Surrogate-model predictions

crystal; functional; remark; result
Au(001) on top of polar orthorhombic hafnia-type ZrO2(100); estimated r2SCAN+rVV10; this method failed a lab check: a work of adhesion's change between two substrates; interface separation energy 0.7 J m-2
Fm-3m Cs2ZrCl6(110) on R-3c Ba3W2O9(01-12); estimated r2SCAN+rVV10; -; work of separation per unit area 0.25 J m-2
ErMg(110)/Hf3Si2(100) interface; estimated r2SCAN+rVV10; -; work of separation per unit area 2.82 J m-2
I4/mcm Hf2Ge(112) on I4/mmm La2BiO2(103); estimated r2SCAN+rVV10; -; work of separation per unit area 2.02 J m-2
TiAl(101) on top of CaSnO3(001); estimated r2SCAN+rVV10; this method failed a lab check: a work of adhesion's change between two substrates; interface separation energy 3.47 J m-2
PdAs2(111)/Li2Se(111) interface; estimated r2SCAN+rVV10; this method failed a lab check: work of separation; work of separation per unit area 0.87 J m-2
Sb(0001) on top of Y-terminated YB2(0001); estimated r2SCAN+rVV10; this method has passed no lab check, and failed one on pairs that react; interface separation energy 1.47 J m-2
Ag2F(10-10)/Ta3B2(111) interface; estimated r2SCAN+rVV10; -; work of separation per unit area 3.49 J m-2
ScB2(11-20)/MgI2(0001) interface; estimated r2SCAN+rVV10; this method failed a lab check: work of separation; work of separation per unit area 0.4 J m-2
P42/mnm IrO2(100) on I-42m Zr3GeO8(101); estimated r2SCAN+rVV10; this method failed a lab check: work of separation; work of separation per unit area 2.66 J m-2
hexagonal Co(0001)/GaP(111)B interface; estimated r2SCAN+rVV10; this method failed a lab check: work of separation; work of separation per unit area 2.91 J m-2
Fe(100)/KNbO3(100) interface; estimated r2SCAN+rVV10; this method failed a lab check: work of separation; work of separation per unit area 0.04 J m-2
CrB(010)/MgSe(100) interface; estimated r2SCAN+rVV10; this method failed a lab check: work of separation; work of separation per unit area 1.55 J m-2
P63/mmc Sr(10-11) on Fmmm Rb2P3(111); estimated r2SCAN+rVV10; this method failed a lab check: work of separation; work of separation per unit area 0.77 J m-2
LaBi(100)/Ba4Sb2O(001) interface; estimated r2SCAN+rVV10; this method failed a lab check: work of separation; work of separation per unit area 0.45 J m-2
Nb3B4(001)/RuB2(100) interface; estimated r2SCAN+rVV10; -; work of separation per unit area 4.47 J m-2
AlGaN2(100) [wurtzite (11-20)]/Ba3GeO(010) interface; estimated r2SCAN+rVV10; -; work of separation per unit area 1.28 J m-2
CuAl2(211)/ZnSnSb2(110) interface; estimated r2SCAN+rVV10; this method failed a lab check: work of separation; work of separation per unit area 1.25 J m-2
HfB2(10-11)/TlBr(110) interface; estimated r2SCAN+rVV10; this method failed a lab check: work of separation; work of separation per unit area 0.96 J m-2
Cu(110)/cubic ZrO2(111) interface; estimated r2SCAN+rVV10; this method failed a lab check: work of separation; work of separation per unit area 1.08 J m-2
Hf(0001)/LaMg(110) interface; estimated r2SCAN+rVV10; -; work of separation per unit area 2.48 J m-2
Rb2Se3(010)/CaGeN2(001) interface; estimated r2SCAN+rVV10; -; work of separation per unit area 0.63 J m-2
rhombohedral GeTe(11-20)/InTaO4(110) interface; estimated r2SCAN+rVV10; -; work of separation per unit area 0.74 J m-2
Ce(001) on top of Ti-terminated PbTiO3(100); estimated r2SCAN+rVV10; this method failed a lab check: a work of adhesion's change between two substrates; interface separation energy 2.55 J m-2